We used a machine-learned model to estimate what the named method would give for every value below; these are not calculations or measurements. Some random noise has been added.

Within the ML-estimated r2SCAN approximation, the interface segregation energy for a single boron atom replacing Si at the junction of Ta₂Si (CuAl2 type) and Si(001) (remark: an idealized interface) takes the value -0.98 eV.
Result for a complex of one vacancy and three Zn on adjoining lattice sites in diamond-cubic Ge (Fd-3m) with one oxygen atom in an interstitial position attached (remark: all defects neutral), ML-estimated HSE06 level, incremental interstitial binding energy: 2.9 eV.
The ML-estimated r2SCAN segregation energy per atom (most stable interface position minus a position inside the semiconductor) for an interface between ZrN and Ge(001) containing one tungsten atom in an interstitial position (remark: an idealized interface) is -2.7 eV.
Note on the Cd_Si–Sc_i center in diamond cubic elemental silicon: binding energy of the complex (positive = bound) for neutral pair from neutral constituents with ML-estimated HSE06 is about 1.7 eV.
The association energy for neutral pair from neutral constituents (positive means attraction) for the chromium-nickel pair (Cr(Zn)–Ni(i)) in OZn, according to ML-estimated HSE06, is 1.17 eV.
ML-estimated r2SCAN | interstitial nickel at the interface of TaAl₃ on Ge(110) (remark: an idealized interface) | minimum segregation energy (interface minus semiconductor interior, at the most favourable site) | -1.0 eV
For the Ge-Se pair (Ge_Al–Se_O) in θ-Al₂O₃, ML-estimated HSE06 gives the binding energy (positive means attraction) for neutral defects as -0.9 eV.
Our ML-estimated HSE06 estimate of the binding energy (positive if they attract) (between neutral defects) for Ta on Si's site next to interstitial Mn in zinc-blende SiGe (F-43m, an ordered alloy) is about 1.4 eV.
If ML-estimated r2SCAN is used for germanium substituting for Si in the interfacial region of Y₅Ge₃ (Mn5Si3 type)/Si(001) (remark: an idealized interface), the resulting segregation energy (final minus initial energy as the dopant leaves the semiconductor interior for the best interface site) is -0.33 eV.
